# Learned estimates of DFT results for possibly hypothetical materials (not first-principles results)

Formula	Symmetry	Method	Result
CuSc₂ZrO₆ (copper scandium zirconium oxide)	R3	ML-r2SCAN+U shifted to the HSE06 gap	real part of the refractive index at 589 nm with the electric field perpendicular to c 2.1
Cr₂(PO₄)₃	R3̄c	ML-r2SCAN+U	vib. free energy (1000 K) -154 meV per atom